1. Pt(111) deposited on PbO(001) (litharge type): ML-r2SCAN+rVV10 (remark: this method failed a lab check) work of adhesion (at most twice the metal's surface energy) 1.2 J/m²